We used a machine-learned model to estimate what the named method would give for every value below; these are not calculations or measurements. Some random noise has been added.

Our estimated r2SCAN+rVV10 estimate of the work of separation (relaxed, with the impurity staying on whichever surface gives the lower energy) for N-ended TaN(11-21) (ε-TaN structure) coated with Na(110), with 12.4 atoms of C per square nanometre at the boundary (remark: this method has passed no lab check, and failed one on pairs that react) is 1.05 J/m2.
The estimated r2SCAN data give the relaxed work of separation for the Mo(110)/Si-ended CoSi(111) (FeSi structure) interface with F at a dose of 3.0e14 cm^-2 (remark: not checked against measurements) as 2.7 J/m².
For the separation energy per unit area (after relaxation, impurity kept on the side that minimizes the energy) for Ir(111) on baddeleyite-type ZrO2(-111) with Mn impurities at 2.3e14 cm⁻² between them (remark: not checked against measurements), the estimated r2SCAN value is about 0.9 J/m2.
Applied to Ag(001) deposited over Cl at an areal density of 11.9 nm^-2 on WSi2(001) (molybdenum disilicide structure) (remark: this method has passed no lab check, and failed one on pairs that react), estimated r2SCAN+rVV10 gives the relaxed work of separation (cost per unit area of detaching the film, with the impurity on the more favourable face) as 1.3 J/m2.
Result for a film of Ir(111) on CaSnO3(001) (orthorhombic perovskite structure) with 10.1 H atoms per square nanometre at the interface (remark: this method failed a lab check: a work of adhesion's change between two substrates), estimated r2SCAN+rVV10 level, relaxed adhesion energy (work per area to split the interface, minimized over which surface keeps the impurity): 0.8 J/m2.
The predicted work of separation (relaxed, with the impurity staying on whichever surface gives the lower energy) for Ru-ended caesium chloride-type RuSi(111) coated with CuAu(101), with 11.7 atoms of F per square nanometre at the boundary (remark: not checked against measurements), using estimated r2SCAN, is about 0.3 J/m².
System: Cd(0001) on B-ended Mo2B(001) (CuAl2 structure) with S at 11.4 atoms per nm² where the two meet (remark: not checked against measurements); functional: estimated r2SCAN; interfacial work of separation: 0.5 J/m2.
The estimated r2SCAN prediction for the relaxed adhesion energy (work per area to split the interface, minimized over which surface keeps the impurity) of the Cr(110)/Zr-ended orthorhombic perovskite-type SrZrO3(101) interface after the addition of 10.4 atoms of H per square nanometre (remark: not checked against measurements) is about 0.86 J/m2.
Modelling Pb(111) on B-ended aluminium diboride-type VB2(0001) with 2.9e14 H atoms per square centimetre between them (remark: this method has passed no lab check, and failed one on pairs that react) with estimated r2SCAN+rVV10, one finds that the work of separation is 1.3 J/m².
